{"formula": "indium monosulfide", "sg": "No. 58", "case": "substitutional Cl on the S site (Cl_S)", "xc": "ML-HSE06", "remark": "further charges may be stable", "ε(+1/0) − Ev [eV]": 2.10}
{"formula": "hafnium germanate", "sg": "No. 65", "case": "O vacancy (V_O)", "xc": "ML-r²SCAN with HSE06 band edges", "remark": "further charges may be stable", "ε(+1/0) − Ev [eV]": 3.00}